Estimates for ideal, clean interfaces

ML-predicted r2SCAN+rVV10 predicts that CdSe(101̄0) [P6₃mc] covered by CuI(111)A [F4̄3m] has a work of separation of 0.48 J/m².
ML-predicted r2SCAN+rVV10 predicts that Nb₂Se(001) [C2/m] covered by Co₂MnGa(110) [Fm3̄m] has a work of separation of 2.14 J/m².
ML-predicted r2SCAN+rVV10 predicts that I41/amd YVO4(100) on P63/mmc Sc2O2S(0001) has a work of separation of 0.93 J/m².
ML-predicted r2SCAN+rVV10 predicts that Ba₃Nb₂O₈(0001) [R3̄m] covered by Ti₂GaC(0001) [P6₃/mmc] (remark: this method failed a lab check: work of separation) has a work of separation of 1.09 J/m².
ML-predicted r2SCAN+rVV10 gives La(111) on a SiO₂(100) (rutile type) substrate (remark: this method failed a lab check: a work of adhesion's change between two substrates) a work of separation of 0.91 J/m².
ML-predicted r2SCAN+rVV10 predicts that Fm-3m Cu(110) on Fm-3m Th(111) has a work of separation of 3.08 J/m².
ML-predicted r2SCAN+rVV10 gives CaSO₄(010) [Cmcm] covered by Hf₃Si₂(100) [P4/mbm] (remark: this method failed a lab check: work of separation) a work of separation of 1.11 J/m².
ML-predicted r2SCAN+rVV10 predicts that I4/mmm Gd2BiO2(001) on I4/mmm In(101) has a work of separation of 1.61 J/m².
ML-predicted r2SCAN+rVV10 gives Ca₄Bi₂O(001) [I4/mmm] covered by PmPo(100) [Fm3̄m] (remark: this method failed a lab check: work of separation) a work of separation of 1.06 J/m².
ML-predicted r2SCAN+rVV10 predicts that PtGe₂(010) [Pnnm] covered by MoSi₂(101) [I4/mmm] has a work of separation of 2.51 J/m².
ML-predicted r2SCAN+rVV10 predicts that Fm-3m SrSe(100) on I-42d CuAlS2(110) has a work of separation of 0.51 J/m².
ML-predicted r2SCAN+rVV10 gives ThTe(110) [Pm3̄m] covered by PtSe₂(0001) [P3̄m1] a work of separation of 1.35 J/m².
ML-predicted r2SCAN+rVV10 gives Re(0001) on a B-terminated rhenium diboride-type ReB₂(0001) substrate (remark: this method has passed no lab check, and failed one on pairs that react) a work of separation of 4.93 J/m².
ML-predicted r2SCAN+rVV10 predicts that CdS(111)B [F4̄3m] covered by CaCd₂Sb₂(0001) [P3̄m1] has a work of separation of 0.74 J/m².
ML-predicted r2SCAN+rVV10 gives IrO₂(110) [P4₂/mnm] covered by Nb₃B₂(100) [P4/mbm] a work of separation of 5.19 J/m².
ML-predicted r2SCAN+rVV10 gives Pm-3m HoRh(111) on Pm-3m Pd3Sn(111) a work of separation of 2.99 J/m².
ML-predicted r2SCAN+rVV10 gives P-3m1 ZrTe2(0001) on Fd-3m LaRh2(111) a work of separation of 1.56 J/m².
ML-predicted r2SCAN+rVV10 gives KLaTe₂(112̄0) [R3̄m] covered by MoS₂(0001) [R3m] a work of separation of 0.3 J/m².
ML-predicted r2SCAN+rVV10 gives TiAl₃(101) [I4/mmm] covered by MnPt(110) [P4/mmm] a work of separation of 3.65 J/m².
ML-predicted r2SCAN+rVV10 predicts that BN(110) [F4̄3m] covered by ZrSe₂(0001) [P3̄m1] has a work of separation of 0.29 J/m².
ML-predicted r2SCAN+rVV10 predicts that Fm-3m Pt(110) on R-3m PtCoO2(0001) has a work of separation of 4.85 J/m².
ML-predicted r2SCAN+rVV10 predicts that Sr₂PdO₃(001) [Immm] covered by Ba₂ZnN₂(110) [I4/mmm] has a work of separation of 0.69 J/m².
ML-predicted r2SCAN+rVV10 gives CdUO₄(010) [Cmmm] covered by ZnO₂H₂(001) [P2₁2₁2₁] a work of separation of 0.73 J/m².
ML-predicted r2SCAN+rVV10 predicts that OsP₂(010) [Pnnm] covered by Ti₉Se₂(010) [Pbam] (remark: this method failed a lab check: work of separation) has a work of separation of 2.5 J/m².
ML-predicted r2SCAN+rVV10 predicts that YGa₂(101̄1) [P6/mmm] covered by TaB₂(101̄1) [P6/mmm] has a work of separation of 2.16 J/m².
ML-predicted r2SCAN+rVV10 predicts that P-3m1 Co2AlSi2(01-11) on I-42d ZnGeAs2(110) (remark: this method failed a lab check: work of separation) has a work of separation of 1.55 J/m².
ML-predicted r2SCAN+rVV10 predicts that P-6m2 LiPd(0001) on I4/mcm CsN3(110) (remark: this method failed a lab check: work of separation) has a work of separation of 0.27 J/m².
ML-predicted r2SCAN+rVV10 gives Cs(110) [Im3̄m] covered by Mo₂GaC(101̄0) [P6₃/mmc] a work of separation of 0.83 J/m².
ML-predicted r2SCAN+rVV10 gives FePd(001) [P4/mmm] covered by Zr₅Si₃(101̄0) [P6₃/mcm] a work of separation of 4.1 J/m².
ML-predicted r2SCAN+rVV10 predicts that Pnma PtGe(101) on P-3m1 TiS2(0001) (remark: this method failed a lab check: work of separation) has a work of separation of 0.85 J/m².
ML-predicted r2SCAN+rVV10 predicts that CuAl₂(101) [I4/mcm] covered by Hf₃Al₃C₅(0001) [P6₃/mmc] has a work of separation of 2.27 J/m².
ML-predicted r2SCAN+rVV10 predicts that LaH₂(110) [Fm3̄m] covered by YSi₂(101̄0) [P6/mmm] has a work of separation of 1.38 J/m².